Estimates for ideal, clean interfaces

| compound | theory | remark | work of separation (WoS) [J/m2] |
|---|---|---|---|
| HfSiS(001) (P4/nmm)/BaHI(001) (P4/nmm) | estimated r2SCAN+rVV10 | this method failed a lab check: work of separation | 0.21 |
| Ta3B2(110) (P4/mbm)/KAuO2(001) (Pmmm) | estimated r2SCAN+rVV10 | this method failed a lab check: work of separation | 0.44 |